Estimates from a network trained on simulations for real and hypothetical materials (not simulated directly)

1. monoclinic PdAsTe4 in P2/m, no. 10: ML-r2SCAN+rVV10 lowest plasma frequency 3.7 eV
2. hexagonal RuCaO3 in P6322, no. 182: ML-r2SCAN lowest plasma frequency 0.7 eV
3. orthorhombic Mo3W3V2 in Immm, no. 71: ML-r2SCAN lowest plasma frequency 6.1 eV
4. tetragonal PaPtSe in P4/nmm, no. 129: ML-r2SCAN+rVV10 lowest plasma frequency 1.1 eV
5. monoclinic GaAuNb in P21/m, no. 11: ML-r2SCAN lowest plasma frequency 3.4 eV
6. tetragonal Mn3La4Sb8 in P-4m2, no. 115: ML-r2SCAN+rVV10 lowest plasma frequency 0.6 eV
7. orthorhombic Au2Ag2Ga3In3Mg2Ce3 in Pmm2, no. 25: ML-r2SCAN lowest plasma frequency 2.1 eV
8. orthorhombic Sc2La12GeC6Se3 in Fdd2, no. 43: ML-r2SCAN lowest plasma frequency 1.0 eV
9. Zn3Re2Si4 in C2/m: ML-r2SCAN lowest plasma frequency 2.0 eV
10. tetragonal Rh3Pt3Cu6Co2La7Ca3 in P4mm, no. 99: ML-r2SCAN lowest plasma frequency 1.5 eV
11. rhombohedral Sc2AsS in R3m, no. 160: ML-r2SCAN lowest plasma frequency 2.2 eV
12. orthorhombic InNi9Sb2 in Cmcm, no. 63: ML-r2SCAN lowest plasma frequency 2.2 eV
13. MnPd4Rh in P21/m: ML-r2SCAN lowest plasma frequency 3.2 eV
14. Ba2RhPd3Sb4 in P-4m2: ML-r2SCAN lowest plasma frequency 1.8 eV
15. tetragonal Al6TaSc in I-42d, no. 122: ML-r2SCAN lowest plasma frequency 3.4 eV
16. LaY4Al5 in P4/mmm: ML-r2SCAN lowest plasma frequency 2.5 eV
17. orthorhombic Au3Pt3AgCu2Zn4Ca2 in Amm2, no. 38: ML-r2SCAN lowest plasma frequency 4.3 eV
18. tetragonal Zn4Ca3Al in P4/mmm, no. 123: ML-r2SCAN lowest plasma frequency 4.4 eV
19. trigonal Al6Ta10B in P-31m, no. 162: ML-r2SCAN lowest plasma frequency 2.1 eV
20. Sc6InO4 in Cmcm: ML-r2SCAN lowest plasma frequency 1.6 eV
21. trigonal AlAg3Ga2 in P-3m1, no. 164: ML-r2SCAN lowest plasma frequency 7.3 eV
22. monoclinic AuAgAl8Y10 in Pm, no. 6: ML-r2SCAN lowest plasma frequency 1.4 eV
23. tetragonal Al8Ru in I4/mmm, no. 139: ML-r2SCAN lowest plasma frequency 5.5 eV
24. monoclinic GaBiBO5 in C2/c, no. 15: ML-r2SCAN+U lowest plasma frequency 0.7 eV
25. monoclinic Cu2Ag6Sb in C2/m, no. 12: ML-r2SCAN lowest plasma frequency 5.4 eV
26. Sr3MgY3Te8 in R-3m: ML-r2SCAN+rVV10 lowest plasma frequency 2.1 eV
27. tetragonal Rh2Cu2Fe4Cr4Y in P4/mmm, no. 123: ML-r2SCAN lowest plasma frequency 1.5 eV
28. tetragonal CuScBN in P4/nmm, no. 129: ML-r2SCAN lowest plasma frequency 3.9 eV
29. orthorhombic In5Pt2La in Immm, no. 71: ML-r2SCAN lowest plasma frequency 4.0 eV
30. Sr3Cu4Ag4 in C2/m: ML-r2SCAN lowest plasma frequency 3.7 eV
31. rhombohedral AlGa2Ca4 in R-3m, no. 166: ML-r2SCAN lowest plasma frequency 2.4 eV
32. monoclinic MgSc5As6 in C2/m, no. 12: ML-r2SCAN lowest plasma frequency 2.8 eV